| Formula | Space group | Functional | Shear-wave speed cs [km/s] |
|---|---|---|---|
| TbP | Fm-3m, no. 225 | ML-DFT-r2SCAN | 3.1 |
| C20H32Cl9In3As4 | P1, no. 1 | ML-r²SCAN+rVV10 | 1.5 |